formula & symmetry & system & functional & remark & result \\
\hline
Mo1 Ni3 Os4 Sr4 & No. 12 & - & ML-r²SCAN & - & B$_{0}$ 76 GPa \\
β-Al$_{0.25}$In$_{0.25}$Ga$_{1.5}$O$_{3}$/β-Al$_{0.5}$Lu$_{0.25}$Ga$_{1.25}$O$_{3}$ heterostructure, pseudomorphic on β-Ga$_{2}$O$_{3}$(001) & - & - & an ML model of a dielectric-dependent hybrid + spin-orbit coupling & this method failed a lab check & ΔE$_{v}$ (β-Al$_{0.25}$In$_{0.25}$Ga$_{1.5}$O$_{3}$ relative to β-Al$_{0.5}$Lu$_{0.25}$Ga$_{1.25}$O$_{3}$) -0.08 eV \\
Pt$_{3}$Cu/a-HfO$_{2}$ gate stack, with 2 O/nm² at the interface & - & - & ML-r²SCAN & a learned potential made the glass & work of adhesion W$_{ad}$ for rigid separation 2.02 J m-2 \\
FeRh3Pt2 & P4/mmm & - & ML-r2SCAN, quasi-harmonic to first order & - & mean linear thermal expansion coefficient at 300 K from r2SCAN 9.5 10⁻⁶/K \\
beta-calcium metal & - & dilute-limit As incorporation & ML-r²SCAN & - & solution energy relative to the elemental solute -2.11 eV \\
glassy Ge$_{45}$S$_{36}$In$_{12}$Si$_{7}$ & - & - & ML-r2SCAN with HSE06's shift & a learned potential made the glass; this method failed a lab check & estimated Tauc gap 0.63 eV \\
Fe7 O12 Rh1(0 0 1) slab & No. 2 & - & ML-r²SCAN & - & surface energy 1.17 J m-2 \\
Cu6 Ni1 Pt2 Te18 & No. 107 & - & ML-r²SCAN & - & B$_{0}$ 50.1 GPa \\